formula  space group  functional  result
La2O6RhSm  P2_1/c, No. 14  ML-r²SCAN  hole mass 3.6 m_e
Cs6O2Se  P31m, No. 157  ML-r²SCAN+rVV10  hole mass 7.4 m_e
Ta2O5  Pnma  ML-r²SCAN+rVV10, averaged at 300 K  mean hole mass 2.91 mₑ
Cl6PdSe2  P-1, No. 2  ML-r²SCAN+rVV10  hole mass 3.15 m_e
C13H13F2NbO5  P-1, No. 2  ML-r²SCAN+rVV10  hole mass 11.2 m_e
Al2CaGe3HLaMgO13  P2_1/m, No. 11  ML-r²SCAN  hole mass 5.5 m_e
C10H6F2N4  P-1, No. 2  ML-r²SCAN+rVV10  hole mass 5.9 m_e
Be4MgS3Se2  C2/c, No. 15  ML-r²SCAN+rVV10  hole mass 0.76 m_e
BiCa2O10V2Y  Cmce, No. 64  ML-r²SCAN  hole mass 3.8 m_e
B2Fr3LuO6  P-3m1, No. 164  ML-r²SCAN  hole mass 2.32 m_e
C2Cl9P  R-3m, No. 166  ML-r²SCAN+rVV10  hole mass 5.0 m_e
Cl6Cs2EuNa  P-3m1, No. 164  ML-r²SCAN+rVV10  hole mass 4.7 m_e